Surrogate-model predictions

C migration by the vacancy mechanism in GaP (F-43m) (zinc-blende, on P's site, paired with a vacancy of P, charge -2) was studied in surrogate r²SCAN, where its migration barrier equals 2.79 eV.

Migration of the Cu_Si–V_Si pair in nickel silicide NiSi (Pnma) (orthorhombic) was studied in surrogate r²SCAN, where its migration barrier equals 1.62 eV.

Interstitial copper diffusion in O₂Si (P3₂21) (α-quartz, q = 0) was studied in ML-r²SCAN, where its migration barrier equals 0.16 eV.

Bi migration by the vacancy mechanism in C (Fd-3m) (diamond-cubic, on C's site, paired with a vacancy of C, charge -2) was studied in surrogate r²SCAN, where its migration barrier equals 9.5 eV.

Within ML-estimated r²SCAN, migration of the Sr_Cd–V_Cd pair in cadmium telluride CdTe (q = -2) is found to have a migration barrier of 1.45 eV.

Within estimated r²SCAN, migration of the Se_N–V_N pair in BN (F4̄3m) (zinc-blende, q = +2) is found to have a migration barrier of 7.51 eV.

Within ML-predicted HSE, Sb migration by the interstitial mechanism in TiO2 (P42/mnm) (rutile, charge +3) is found to have a migration barrier of 1.51 eV.

Within ML-r²SCAN, interstitial zirconium diffusion in tungsten sulfide WS₂ (P6₃/mmc) (bulk 2H, q = +1) is found to have a migration barrier of 1.69 eV.

Interstitial potassium diffusion in indium phosphide InP (q = +1) was studied in ML-predicted r²SCAN, where its migration barrier equals 1.14 eV.

Within ML-estimated r²SCAN, interstitial chlorine diffusion in lanthanum aluminum oxide LaAlO₃ (R3̄c) (rhombohedral, q = +3) is found to have a migration barrier of 1.7 eV.

Within surrogate r²SCAN, migration of the Zr_Rh–V_Rh pair in Rh is found to have a migration barrier of 1.91 eV.

Interstitial helium diffusion in ordered In₀.₅Ga₀.₅As (P4̄m2) (ordered zinc-blende, q = +2) was studied in ML-estimated r²SCAN, where its migration barrier equals 0.76 eV.